Output of a DFT surrogate for possibly hypothetical materials

[ML-HSE06] GeSiSe glass (atomic ratio Ge:Si:Se = 57:7:36) (remark: a learned potential made the glass): estimated electronic band gap ignoring tail states = 1.62 eV
[ML-r2SCAN] Si–Mg–O–N glass (32.3 at.% Si, 7.6 at.% Mg, 36.1 at.% O and 24.1 at.% N) (remark: a learned potential made the glass): estimated band gap including tail states = 3.44 eV
[ML-r2SCAN+D3] AsS glass (atomic ratio As:S = 33:67) (remark: a learned potential made the glass): estimated electronic band gap ignoring tail states = 2.14 eV
[ML-HSE06] GeAsTeSeS glass (atomic ratio Ge:As:Te:Se:S = 15:24:6:5:50) (remark: a learned potential made the glass): estimated electronic band gap ignoring tail states = 2.52 eV